# Surrogate-model predictions for known or invented materials (not calculations)

1. orthorhombic Rb3Ag2Br5 (Immm): ML-r2SCAN+rVV10 hole effective mass mp* 1.38 m_e
2. trigonal Mg4Ta2O9 (P-3c1), migration of the O vacancy, ion charge: -2, path: the easiest: ML-HSE06 on a learned potential's paths migration energy barrier 1.27 eV
3. hexagonal HgMoTe2 (P63/mmc): ML-r2SCAN+rVV10 predicted energy band gap 0.82 eV
4. Pm-3m HfIr3(110) on P4/nmm WO3(001), fit 2: ML-r2SCAN+rVV10 with HSE06 band edges (remark: this method failed a lab check) n-type Schottky barrier -0.75 eV
5. 1L-SnSe2 supported on Mo(111): ML-r2SCAN+rVV10 with HSE06 band edges (remark: this method failed a lab check) n-type Schottky barrier 0.34 eV
6. monoclinic P2Se7 (P21/c): ML-r2SCAN+rVV10 electron effective mass 1.53 m_e
7. rhombohedral SrCaGe2Ru2O10 (R3m): ML-r²SCAN high-frequency dielectric constant 7.74
8. Ga(010) on LiYF4(112) (scheelite structure): ML-r2SCAN+rVV10 (remark: this method failed a lab check) W_sep 0.32 J m⁻²
9. rhombohedral YGaO3 (R-3c): ML-r²SCAN average linear thermal expansion coefficient at 300 K 9.0 ppm/K
10. orthorhombic Zr12Zn3Mo6N5 (Pnna): ML-GGA-PBEsol enthalpy of formation -0.85 eV atom⁻¹
11. Cr(110) on a BaO-terminated cubic perovskite-type BaTiO3(001) substrate: ML-r2SCAN+rVV10 with HSE06 band edges n-type Schottky barrier 0.37 eV
12. orthorhombic NaPtGaO4(101) surface (Imma), from the bulk band edges: ML-HSE ionization energy 4.67 eV
13. hexagonal Sm3MoO6Br3(10-10) surface (P63/m): ML-r²SCAN (remark: 4f levels left out) ionization energy 7.06 eV
14. 54SiO2·46ZrO2 glass: ML-r2SCAN+rVV10 (remark: a learned potential made the glass) dens. 3.62 g/cm³
15. Pb(001) on a X1 oxyorthosilicate-type La2SiO5(−101) substrate: ML-r2SCAN+rVV10 with HSE06 band edges n-type Schottky barrier 2.84 eV
16. MgIr2/GaSb(100) contact: ML-r2SCAN with HSE06 band edges (remark: this method failed a lab check) n-type Schottky barrier 0.33 eV
17. orthorhombic UNbSi2 (Cmcm): ML-r²SCAN predicted energy band gap 0.00 eV
18. SrTiV2O8 (P-3m1), (0001) surface, from the bulk band edges: ML-r²SCAN ionization energy 5.91 eV
19. CoAg2Au2OF13 (P-1): ML-r2SCAN and HSE06 εs 5.91
20. interface of ZnCdSe (87.5% Zn) with In0.875Al0.0625Ga0.0625As, strained to Zn0.875Cd0.125Se (001): ML-HSE06 + SOC (remark: this method failed a lab check) conduction band offset Ec(In0.875Al0.0625Ga0.0625As) − Ec(Zn0.875Cd0.125Se) -0.57 eV
21. 58.2TiO2·19.9La2O3·15.6Al2O3·6.4Nb2O5 glass: ML-r2SCAN+rVV10 (remark: a learned potential made the glass) dens. 4.70 g/cm³
22. orthorhombic CaHf3Zn4N2O8 (Cmc21): ML-r²SCAN r2SCAN high-frequency relative permittivity 4.47
23. monoclinic Be8YCl3F16(100) surface (P2): ML-r²SCAN ionization energy 8.10 eV
24. monoclinic Hf5Yb(30-1) surface (C2/m): ML-r²SCAN work function 3.64 eV